Machine-learning estimates, not calculations

crystal	method	remark	work of separation [J m-2]
cubic C(100) on an orthorhombic ZrO<sub>2</sub>(100) substrate	ML-estimated r2SCAN+rVV10	-	2.73
rhombohedral BaSnF6(01-12)/orthorhombic BeSiN2(010) interface	ML-estimated r2SCAN+rVV10	-	1.74
cubic ScPd<sub>3</sub>(100) on a rhombohedral CuAlO<sub>2</sub>(01-12) substrate	ML-estimated r2SCAN+rVV10	this method failed a lab check: work of separation	1.69
P63/mmc Mg(0001) on P63mc CdSe(10-10)	ML-estimated r2SCAN+rVV10	this method failed a lab check: work of separation	0.77
cubic PrH<sub>2</sub>(111) on a cubic CoSi<sub>2</sub>(110) substrate	ML-estimated r2SCAN+rVV10	-	2.3
tetragonal Mg<sub>2</sub>NF(001) on a cubic AlAs(110) substrate	ML-estimated r2SCAN+rVV10	-	0.72
tetragonal Ba<sub>2</sub>ZrO<sub>4</sub>(001) on an orthorhombic Ag<sub>2</sub>SeO<sub>4</sub>(001) substrate	ML-estimated r2SCAN+rVV10	-	0.83
hexagonal Tm(0001) on a cubic NdMg<sub>2</sub>(100) substrate	ML-estimated r2SCAN+rVV10	-	2.14
tetragonal CoPt(001) on a monoclinic Ba<sub>2</sub>TiO<sub>4</sub>(001) substrate	ML-estimated r2SCAN+rVV10	this method failed a lab check: work of separation	0.49
cubic ScRh<sub>3</sub>(100) on an orthorhombic BaSiO<sub>3</sub>(001) substrate	ML-estimated r2SCAN+rVV10	this method failed a lab check: work of separation	1.04
tetragonal Zr<sub>2</sub>Ni(110) on a cubic PbTe(110) substrate	ML-estimated r2SCAN+rVV10	this method failed a lab check: work of separation	2.07
W(110) [Im-3m] on an orthorhombic Ni<sub>2</sub>Si(100) substrate	ML-estimated r2SCAN+rVV10	-	4.76